Machine-learning estimates, not calculations

surrogate r²SCAN+rVV10 predicts that a film of Ti<sub>3</sub>O(0001) on Ti<sub>2</sub>AlN(0001) has an interface separation energy of 4.75 J m-2.
surrogate r²SCAN+rVV10 predicts that P6/mmm NbB2(0001) on Pnma NaMgF3(010) (remark: this method failed a lab check: work of separation) has an interface separation energy of 1 J m-2.
surrogate r²SCAN+rVV10 predicts that a film of Nb<sub>5</sub>N<sub>6</sub>(0001) on BaF<sub>2</sub>(111) (remark: this method failed a lab check: work of separation) has an interface separation energy of 1.02 J m-2.
surrogate r²SCAN+rVV10 gives P42/mnm MoO2(001) on Pnma Sr3GeO(010) (remark: this method failed a lab check: work of separation) an interface separation energy of 2.05 J m-2.
surrogate r²SCAN+rVV10 predicts that P63/mmc Co(0001) on Pm-3n Mo3Ge(100) has an interface separation energy of 4.11 J m-2.
surrogate r²SCAN+rVV10 gives the RuAl(110)/tugarinovite-structured WO<sub>2</sub>(100) interface (remark: this method has passed no lab check, and failed one on pairs that react) a work of interfacial separation per unit area of 2.3 J m-2.
surrogate r²SCAN+rVV10 predicts that Pm-3n Mo3Si(111) on P4/mmm CuAu(001) has an interface separation energy of 3.94 J m-2.
surrogate r²SCAN+rVV10 gives a film of Er<sub>2</sub>O<sub>2</sub>Se(0001) on InBO<sub>3</sub>(10-14) an interface separation energy of 1.32 J m-2.
surrogate r²SCAN+rVV10 gives a film of IrSi(101) on Sr<sub>2</sub>ZnN<sub>2</sub>(110) (remark: this method failed a lab check: work of separation) an interface separation energy of 1.69 J m-2.
surrogate r²SCAN+rVV10 gives a film of PtSn<sub>2</sub>(111) on W<sub>2</sub>C(010) an interface separation energy of 2.59 J m-2.
surrogate r²SCAN+rVV10 gives Pd(001) on Si-ended V3Si(111) (A15 structure) (remark: this method has passed no lab check, and failed one on pairs that react) a work of interfacial separation per unit area of 4.63 J m-2.
surrogate r²SCAN+rVV10 predicts that a film of K(100) on CoPt(100) has an interface separation energy of 1.7 J m-2.
surrogate r²SCAN+rVV10 gives Fm-3m Xe(100) on I41/amd TbVO4(110) an interface separation energy of 0.17 J m-2.
surrogate r²SCAN+rVV10 predicts that a film of Gd<sub>2</sub>BiO<sub>2</sub>(103) on PrCd(110) has an interface separation energy of 1.56 J m-2.
surrogate r²SCAN+rVV10 predicts that a Tl2PtCl6 (110)/MgBr2 (0001) stack has an interface separation energy of 0.15 J m-2.
surrogate r²SCAN+rVV10 predicts that a film of ScGe<sub>2</sub>(010) on MgCN<sub>2</sub>(01-12) (remark: this method failed a lab check: work of separation) has an interface separation energy of 0.94 J m-2.
surrogate r²SCAN+rVV10 predicts that Im-3m Fe(100) on P63/mmc PdTe(10-10) has an interface separation energy of 2.14 J m-2.
surrogate r²SCAN+rVV10 gives a film of TiW(100) [bcc (100)] on Mn<sub>2</sub>Au(103) an interface separation energy of 3.35 J m-2.
surrogate r²SCAN+rVV10 gives a film of cubic TaN(100) on BAs(100) (remark: this method failed a lab check: work of separation) an interface separation energy of 2.11 J m-2.
surrogate r²SCAN+rVV10 predicts that a film of Sb(0001) on AlNbO<sub>4</sub>(110) (remark: this method failed a lab check: work of separation) has an interface separation energy of 0.35 J m-2.
surrogate r²SCAN+rVV10 gives a film of Ti(10-10) on MgCN<sub>2</sub>(01-12) (remark: this method failed a lab check: work of separation) an interface separation energy of 1.4 J m-2.
surrogate r²SCAN+rVV10 predicts that a film of Nd(0001) on BP(110) (remark: this method failed a lab check: work of separation) has an interface separation energy of 2.6 J m-2.
surrogate r²SCAN+rVV10 predicts that a film of Na(110) on GdAlO<sub>3</sub>(100) (remark: this method failed a lab check: work of separation) has an interface separation energy of 0.53 J m-2.
surrogate r²SCAN+rVV10 predicts that R-3c AlF3(10-14) on Fddd Ag2SeO4(011) has an interface separation energy of 0.76 J m-2.